These calculated values have been blurred a little, so none is exact.

With exchange and correlation described by approximate DFT-r2SCAN, the highest saddle-point energy for solute jumps for migration of the Ge_{Al}–V_{Al} pair in fcc aluminium (Fm-3m) is about 0.1 eV.
Using approximate DFT-r2SCAN, we find that the complex binding energy ((C_{O}-Sr_{Hf})[+2] formed from C_{O}[+4] + Sr_{Hf}[−2], positive = bound) for a substitutional C impurity at the O site paired with a substitutional Sr impurity at the Hf site in monoclinic hafnium dioxide is about 2.63 eV.
Method: approximate DFT-HSE06; property: (+6/+4) thermodynamic transition level above the valence band edge; structure: a substitutional N impurity at the O site paired with a substitutional Ta impurity at the Hf site in ferroelectric orthorhombic hafnium dioxide (remark: the host may rearrange around N_O–Ta_Hf(+6); N_O–Ta_Hf(+6) may not be converged); value: about 1.0 eV.
For the (+1/−1) thermodynamic transition level above the valence band edge for Sn on Ga's site next to a vacancy of In in InGaZnO4 (P2/m, an ordered alloy) (remark: the host may rearrange around Sn_Ga–v_In(+1); Sn_Ga–v_In(-1) can rearrange into a lower defect; Sn_Ga–v_In can rearrange into a lower defect), the approximate PBE0 value is about 1.36 eV.
The predicted complex binding energy ((C_{i}-C_{i})[−1] formed from C_{i}[−1] + C_{i}[0], positive = bound) for interstitial C next to interstitial C in diamond cubic Si (Fd-3m), using approximate DFT-r2SCAN, is 2.9 eV.
The barrier height for holes going from In0.5625Al0.4375As to AlAs0.4375Sb0.5625 that approximate HSE06 with spin–orbit coupling assigns to In0.5625Al0.4375As/AlAs0.4375Sb0.5625 on In0.5625Al0.4375As(001) is about -0.24 eV.
For the Ru (10-12) grain boundary with substitutional O at the tight site, the energy of segregation per defect at the approximate r2SCAN (VASP, on a learned potential's structure, cutoff ev: 450, mesh ang: 32, semicore: True) level of theory is -2.1 eV.
